{"formula": "bismuth zinc palladium oxide (Bi₂ZnPdO₆)", "sg": "P2₁/c, monoclinic", "xc": "ML-DFT (r2SCAN)", "total (electronic + ionic) dielectric constant": 40.8}
{"formula": "La₂Cu(SO₄)₂(TeO₃)₂", "sg": "P1̄, triclinic", "xc": "ML-r2SCAN and HSE06", "total (electronic + ionic) dielectric constant": 10.2}
{"formula": "lead protactinium oxide (Pb₂Pa₂O₇)", "sg": "Cmmm, orthorhombic", "xc": "ML-DFT (r2SCAN)", "total (electronic + ionic) dielectric constant": 46.3}
{"formula": "Mg₄BiPO", "sg": "I4mm, tetragonal", "xc": "ML-DFT (r2SCAN)", "total (electronic + ionic) dielectric constant": 23.0}